# A fitted model's guesses for known or invented materials

| Compound | Symmetry | Case | Method | WF [eV] |
|---|---|---|---|---|
| Sc2RuC | P-6m2 | (11-22) facet | ML-r²SCAN | 3.26 |
| MoTc4Si3 | I4/mcm | (2 1 1) facet | ML-r²SCAN | 4.64 |
| La12AlCo3Pd8 | P4/mmm | (2 0 3) facet | ML-r²SCAN | 2.82 |
| Co7Te2C8 | Pbam | (0 0 1) facet | ML-r²SCAN | 4.47 |
| Zr3C2 | R-3m | (01-12) facet | ML-r²SCAN | 3.14 |
| TaCo4Zn3 | I4/mmm | (101) surface | ML-r²SCAN | 4.44 |
| Cr3Mo | P4/mmm | (2 1 1) facet | ML-r²SCAN | 3.98 |
| BaHf4Se8 | R-3m | (01-15) facet | ML-RPBE | 3.97 |
| pyrite-type CoTe2 | - | (2 1 0) facet | ML-PBEsol | 4.78 |
| CaY2Cu | P4/mmm | (110) surface | ML-r²SCAN | 2.96 |
| Nb4ZnAs | P4/mcc | (1 0 0) facet | ML-r²SCAN | 4.15 |
| Se2RhSi | P63/mmc | (0001) facet | ML-r²SCAN | 5.33 |
| ScMoSi4 | P4/mmm | (1 0 3) facet | ML-r²SCAN | 4.25 |
| Ca2Pt3Si | P63/mmc | (0001) facet | ML-r²SCAN | 2.58 |
| MnCo10SbRuPt12Rh3 | P4/mmm | (111) surface | ML-r²SCAN | 4.76 |
| Na3Pd | Fm-3m | (1 0 0) facet | ML-r²SCAN | 2.51 |